Rough figures, taken from calculations and perturbed at random.

If you need the binding energy E<sub>b</sub> (neutral defects, isolated defects minus complex) for a complex of Al at the Hf position and Sc at the Hf position in HfO<sub>2</sub> (Pca2<sub>1</sub>, No. 29) (remark: the host may rearrange around Al_Hf–Sc_Hf(0)), approximate HSE06 hybrid DFT gives about 1.46 eV.
If you need the separation work for the hexagonal MoS<sub>2</sub>(0001)/Ruddlesden-Popper Ba<sub>2</sub>ZrS<sub>4</sub>(110) interface, approximate r2SCAN+rVV10 gives about 0.31 J/m2.
For the acceptor ionization energy (0/-1) of a complex of Mn at the Ga position and an interstitial H atom in wurtzite GaN (P6<sub>3</sub>mc, No. 186) (remark: at or just beyond a band edge in HSE06), approximate HSE06 hybrid DFT yields 3.0 eV.
Question: For La on Hf's site next to N on O's site in HfZrO4 (Pc, an ordered alloy) (remark: La_Hf–N_O(+4) has rearranged away from the named sites; La_Hf–N_O(+4) may not be converged), what is the (+4/+2) thermodynamic transition level above the valence band edge in approximate PBE0? Answer: 1.28 eV.
Within approximate r2SCAN meta-GGA, the E<sub>mig</sub> for 3D diffusion for Li hopping between interstitial positions in bixbyite O<sub>3</sub>Sc<sub>2</sub> (q=+1) comes to about 0.82 eV.
The short answer is that the approximate HSE06 hybrid DFT E<sub>mig</sub> for 3D diffusion for Sb hopping between interstitial positions in garnet Al<sub>5</sub>O<sub>12</sub>Y<sub>3</sub> (q=+5) (remark: In r2SCAN a form with the displaced host atom further from the guest, or the host further rearranged, lies up to 0.6 eV below the lowest compact form) is about 2.42 eV.
The approximate r2SCAN+rVV10 with HSE06 band edges number for the CBO (top layer − the bottom layer) of YOBr on ZrSSe is about 2.8 eV.
The short answer is that the approximate dielectric-dependent hybrid + SOC VBO (first layer − the second layer) for β-Ga2O3/β-Al0.75Ga1.25O3 on β-Al0.5Ga1.5O3(001) (remark: this method failed a lab check: barrier for holes) is about 0.1 eV.
The energy of the highest-lying transition state in which the impurity atom moves that approximate r2SCAN meta-GGA assigns to v<sub>N</sub>-mediated C<sub>N</sub> diffusion in β-N<sub>4</sub>Si<sub>3</sub> (q=0) (remark: In r2SCAN a form with the empty site further from the guest, or the host further rearranged, lies up to 0.4 eV below the lowest compact form; The program warned of excitonic_instability at the lowest form or on the highest hop, so an electronic state may not be the lowest; At the highest saddle the closed shell isn't the lowest electronic state) is about 5.25 eV.
In approximate r2SCAN meta-GGA, the migration barrier ΔE<sub>m</sub> in all three dimensions (upper limit) associated with Ag hopping between interstitial positions in wurtzite GaN (q=+1) is about 1.45 eV.
In approximate r2SCAN meta-GGA, the E<sub>mig</sub> for 3D diffusion associated with O hopping between interstitial positions in rock-salt NZr is about 2.6 eV.
The table lists the approximate r2SCAN meta-GGA E<sub>mig</sub> for 3D diffusion for Fe hopping between interstitial positions in zinc-blende AlAs (q=0, unpaired electrons: 2) as 0.32 eV.
Approximate r2SCAN meta-GGA puts the E<sub>mig</sub> for 3D diffusion for Mo hopping between interstitial positions in anatase O<sub>2</sub>Ti (q=+6) at 2.5 eV.
When substitutional Sn on Ge or Si sites at the Si<sub>0.5</sub>Ge<sub>0.5</sub>/Si(111) interface (1.95×10¹⁴ per cm²) (remark: the alloy is an ordered stand-in) is treated with approximate r2SCAN meta-GGA, the E(Ge site, bulk Si<sub>0.5</sub>Ge<sub>0.5</sub>) − E(main interface site) is about 0.0 eV.
If approximate dielectric-dependent hybrid + SOC is used for the β-Al<sub>x</sub>In<sub>1−x</sub>GaO<sub>3</sub> (x = 0.5)/β-Al<sub>1.25</sub>In<sub>0.5</sub>Ga<sub>0.25</sub>O<sub>3</sub> interface (substrate: β-Al<sub>0.5</sub>In<sub>0.5</sub>GaO<sub>3</sub>(001)), the resulting CBO (second layer − the first layer) is about 0.7 eV.
Based on approximate r2SCAN meta-GGA, the (+1/0) thermodynamic transition level above the valence band edge for a complex of a substitutional P impurity and a substitutional S impurity in Si-I is estimated at 1.3 eV.
Next is a complex of Si at the Ga position and a missing As atom in zinc-blende AsGa (remark: Si_Ga–v_As can rearrange into a lower defect), where approximate HSE06 hybrid DFT puts the (+2/0) thermodynamic transition level above the valence band edge at -0.03 eV.
